At the ML-HSE06 level, monoclinic CaLaMnAl2As3P in P2_1/c, No. 14 shows a refractive index of 3.3.

According to ML-HSE06, monoclinic Ti7SiO12 in C2/m, No. 12 has a refractive index of 2.5.

At the ML-HSE06 level, triclinic CuAs4O11 in P-1, No. 2 shows a refractive index of 1.8.

At the ML-r2SCAN+rVV10 and PBEsol+U level, ErScTeSeS in C2/c shows a refractive index of 3.0.

At the ML-r2SCAN+U and HSE06 level, CoNb2O6 in P-31m shows a refractive index of 2.3.

At the ML-HSE06 level, tetragonal CaBeZn2Se4 in I-42m, No. 121 shows a refractive index of 2.4.

According to ML-r2SCAN, Ra3Fe2O5Cl2 in I4/mmm has a refractive index of 2.2.

According to ML-r2SCAN+U and HSE06, Ca6YMn(BO3)6 in P-1 has a refractive index of 1.8.

At the ML-r2SCAN level, rhombohedral chromium(VI) oxide in R3c, No. 161 shows a refractive index of 2.0.

According to ML-HSE06, monoclinic NH4Co(HTeO2)Cl2 in C2/c, No. 15 has a refractive index of 1.8.

At the ML-r2SCAN level, AgCuF6 in R-3 shows a refractive index of 2.6.

At the ML-HSE06 level, monoclinic NaAlSi4O10 in P2/c, No. 13 shows a refractive index of 1.49.

According to ML-r2SCAN and r2SCAN+rVV10, monoclinic Sn2SiO4 in P2_1/c, No. 14 has a refractive index of 2.1.

At the ML-r2SCAN level, tetragonal Ag2InGaS4 in I-4, No. 82 shows a refractive index of 2.5.

According to ML-r2SCAN and r2SCAN+rVV10, AgAl3As2Se2 in P-4m2 has a refractive index of 2.7.

According to ML-HSE06, trigonal SrNiCoF6 in P-31c, No. 163 has a refractive index of 1.46.

At the ML-HSE06, of the electrons alone, at long wavelengths level, orthorhombic MgZnSe2 in Pmn2_1, No. 31 shows a refractive index of 2.2.

At the ML-HSE06 level, K2Ca3SmTi3Cl18F5 in Pmma shows a refractive index of 1.7.

According to ML-r2SCAN, monoclinic Ba2Cu2Cd2Se5 in C2/m, No. 12 has a refractive index of 2.7.

At the ML-r2SCAN and HSE06 level, Mn(AsF6)F in R-3m shows a refractive index of 1.42.

According to ML-r2SCAN, tetragonal Rb2ScGe4O10F in I4/m, No. 87 has a refractive index of 1.7.

According to ML-r2SCANh, of the electrons alone, at long wavelengths, monoclinic SrLi3GeN4 in Cm, No. 8 has a refractive index of 2.2.

At the ML-HSE06 level, tetragonal AGS in P-4m2, No. 115 shows a refractive index of 2.4.

At the ML-HSE06 level, monoclinic NH5FeAs3O10 in C2/c, No. 15 shows a refractive index of 1.7.

According to ML-HSE06, on the structure from r2SCAN, of the electrons alone, at long wavelengths, trigonal SrMnTeO6 in P312, No. 149 has a refractive index of 2.0.

At the ML-HSE06, on the structure from r2SCAN+U, of the electrons alone, at long wavelengths level, orthorhombic Pr2AlCu3RuO10 in Amm2, No. 38 shows a refractive index of 2.3.

According to ML-r2SCAN, of the electrons alone, at long wavelengths, tetragonal sodium tantalum oxide in P4mm, No. 99 has a refractive index of 2.0.

According to ML-r2SCAN, rhombohedral TlSbO3 in R-3, No. 148 has a refractive index of 2.1.

At the ML-HSE06 level, Na2NpF8 in I4/mmm shows a refractive index of 1.49.

According to ML-r2SCAN and r2SCAN+rVV10, HgZnTe2 in P-4m2 has a refractive index of 3.2.

According to ML-HSE06, trigonal Mg2Al2Te2S3 in P-3m1, No. 164 has a refractive index of 2.4.

At the ML-r2SCANh, of the electrons alone, at long wavelengths level, tetragonal Ba2TiTe4 in I4/mmm, No. 139 shows a refractive index of 3.5.